ML estimates for real and hypothetical materials (not simulated directly).

We ran ML-r²SCAN+rVV10 on S$_{2}$SeY$_{2}$(01$\bar{1}$1) surface in P$\bar{3}$m1 (from the bulk band edges) and found that its ionisation energy is 5.83 eV.
When a (0001)-oriented surface of Fr$_{3}$Bi$_{2}$Br$_{9}$ (francium bismuth bromide) in P6$_{3}$/mmc (from the bulk band edges) is calculated with ML-r²SCAN+rVV10, the ionisation energy is 6.29 eV.
We ran ML-DFT-r2SCAN on the (001) surface of Ba2YbSn14SeS17 in P-1 (from the bulk band edges) and found that its ionisation energy is 4.18 eV.
When the (01-12) surface of CoSc2TiO6 in R3 (from the bulk band edges) is calculated with ML-DFT-HSE06, the ionisation energy is 5.88 eV.
When BiFTe(101) surface in P4/nmm (from the bulk band edges) is calculated with ML-DFT-HSE06, the ionisation energy is 5.49 eV.
When the (001) surface of Yb(H2PO2)3 in C2/m (from the bulk band edges) is calculated with ML-DFT-HSE06, the ionisation energy is 7.69 eV.
We ran ML-DFT-HSE06 on a (110)-oriented surface of La-In-Bi compound La$_{3}$In$_{3}$Bi$_{4}$ in I$\bar{4}$3d (from the bulk band edges) and found that its ionisation energy is 4.40 eV.
When the (100) surface of SrGa2O4 in Fd-3m (from the bulk band edges) is calculated with ML-DFT-r2SCAN, the ionisation energy is 5.38 eV.